Estimated by a model fitted to DFT

[ML-predicted r2SCAN+rVV10] Ru(0001) on Mo-ended Mo3Si(110) (A15 structure) (remark: this method has passed no lab check, and failed one on pairs that react): interface separation energy = 5.22 J m-2
[ML-predicted r2SCAN+rVV10] cubic DyH2(110)/monoclinic NdS2(100) junction (remark: this method failed a lab check: work of separation): work of separation per unit area = 1.15 J m-2
[ML-predicted r2SCAN+rVV10] P2/c ScTaO4(010) on Pna21 BeSiN2(010): work of separation per unit area = 2.59 J m-2
[ML-predicted r2SCAN+rVV10] Cmcm YGe(010) on P63/mmc ZrNi3(10-10): work of separation per unit area = 3.24 J m-2
[ML-predicted r2SCAN+rVV10] cubic YPt3(110)/hcp Os(0001) junction: work of separation per unit area = 4.49 J m-2
[ML-predicted r2SCAN+rVV10] orthorhombic Ru5Si3(100)/orthorhombic NiSi(111) junction: work of separation per unit area = 4.46 J m-2
[ML-predicted r2SCAN+rVV10] bcc Nb(110)/orthorhombic InGaN2(110) [wurtzite (10-10)] junction (remark: this method failed a lab check: work of separation): work of separation per unit area = 3.06 J m-2
[ML-predicted r2SCAN+rVV10] rhombohedral Bi3Se4(0001)/cubic YbHg(100) junction: work of separation per unit area = 2.79 J m-2
[ML-predicted r2SCAN+rVV10] P63/mmc Ta4AlC3(0001) on Pm-3m RuAl(111): work of separation per unit area = 5.12 J m-2
[ML-predicted r2SCAN+rVV10] hexagonal TiSe(10-10)/β-W(110) junction: work of separation per unit area = 3.01 J m-2
[ML-predicted r2SCAN+rVV10] monoclinic Y2MoO6(110)/hexagonal MoTe2(0001) junction: work of separation per unit area = 0.23 J m-2
[ML-predicted r2SCAN+rVV10] cubic Ir(111)/hexagonal TaB2(10-12) junction: work of separation per unit area = 4.62 J m-2
[ML-predicted r2SCAN+rVV10] C15 LuIr2(100)/cubic SrN2O6(100) junction (remark: this method failed a lab check: work of separation): work of separation per unit area = 2.24 J m-2
[ML-predicted r2SCAN+rVV10] cubic Mo3Ge(100)/CaCu5-type YCo5(10-10) junction: work of separation per unit area = 4.61 J m-2
[ML-predicted r2SCAN+rVV10] cubic YB6(110)/rhombohedral SrZrN2(10-14) junction (remark: this method failed a lab check: work of separation): work of separation per unit area = 1.77 J m-2
[ML-predicted r2SCAN+rVV10] hexagonal Ru(10-10)/orthorhombic Cr3C2(001) junction: work of separation per unit area = 5.75 J m-2
[ML-predicted r2SCAN+rVV10] hexagonal TaB2(10-11)/tetragonal PbTiO3(100) junction (remark: this method failed a lab check: work of separation): work of separation per unit area = 1.51 J m-2
[ML-predicted r2SCAN+rVV10] anti-ThCr2Si2-type La2BiO2(101)/cubic LaS(100) junction: work of separation per unit area = 1.07 J m-2
[ML-predicted r2SCAN+rVV10] cubic LaSe(100)/hexagonal AlN(10-10) junction (remark: this method failed a lab check: work of separation): work of separation per unit area = 1.2 J m-2
[ML-predicted r2SCAN+rVV10] P213 CoSi(100) on P-3m1 Ni2In3(01-11): work of separation per unit area = 2.37 J m-2
[ML-predicted r2SCAN+rVV10] orthorhombic FeAl3Si2(001)/rock-salt HgPo(110) junction: work of separation per unit area = 1.95 J m-2
[ML-predicted r2SCAN+rVV10] hexagonal Pd2Ge(10-10)/chalcopyrite MgGeP2(110) junction (remark: this method failed a lab check: work of separation): work of separation per unit area = 1.91 J m-2
[ML-predicted r2SCAN+rVV10] fcc Al(111)/C15 LuIr2(111) junction: work of separation per unit area = 4.14 J m-2
[ML-predicted r2SCAN+rVV10] perovskite GdScO3(001)/trigonal Nd2O2Se(01-11) junction: work of separation per unit area = 1.31 J m-2